Neither calculated nor measured, every value below is a machine-learned model's estimate of what the named method would find. Some random noise has been added.

What does ML-r2SCAN give for the interfacial segregation energy of interstitial Fe sitting between the V4As3 film and the Si(111) surface (remark: an idealized interface)? -2.3 eV.
Our ML-r2SCAN estimate of the best-site segregation energy for interstitial Zr where WSi2 meets Ge(001) (remark: an idealized interface) is -3.1 eV.
For reference, the ML-r2SCAN dopant segregation energy (positive if the dopant prefers the semiconductor interior to every interface site) for the Pb/Si(111) heterointerface hosting one vanadium atom in an interstitial position (remark: an idealized interface) is -1.05 eV.
Question: For an interface between Zr and Si(111) containing W at an interstitial site (remark: an idealized interface), what is the best-site segregation energy in ML-r2SCAN? Answer: about -3.46 eV.
Checked the ML-r2SCAN best-site segregation energy (interface minus semiconductor interior) for the C interstitial in the interfacial region of Yb/Si(111) (remark: an idealized interface) and got about -0.83 eV.
ML-r2SCAN | the Mo/Si(110) heterointerface hosting Se on a host lattice site (remark: an idealized interface) | interfacial dopant segregation energy | -2.1 eV
According to ML-r2SCAN, the bulk-to-interface segregation energy for Zn occupying one Si site sitting between the Pb film and the Si(001) surface (remark: an idealized interface) equals -1.5 eV.
We consider one B atom in an interstitial position placed at the TiB2-on-Si(111) interface (remark: an idealized interface), for which the ML-r2SCAN segregation energy (best interface site versus semiconductor bulk, negative values favour pile-up) is -3.3 eV.
When interstitial F at the junction of amorphous Tm0.7Al0.3O0.91N0.39 and SiGe3(001) (remark: an idealized interface; a learned potential made the glass) is treated with ML-r2SCAN, the segregation energy (minimum dopant energy over interface sites minus its energy within the semiconductor) is -1.8 eV.
